{"compound": "CsBi2Br7", "space_group": "P-1, no. 2", "method": "ML-r²SCAN+rVV10", "predicted energy band gap [eV]": 3.1}
{"compound": "Cu2Sb on Ge(111)", "method": "ML-r2SCAN", "interface energy [J m-2]": 0.5}
{"compound": "Ga4MgAs3", "space_group": "P-43m, no. 215", "method": "ML-r²SCAN+rVV10", "incompressibility [GPa]": 59}
{"compound": "YSeF", "space_group": "P4/nmm", "system": "interstitial Y", "method": "ML-DD-RSH-CAM", "remark": "further charges may be stable", "transition level ε(+/0) measured from the VBM [eV]": 2.3}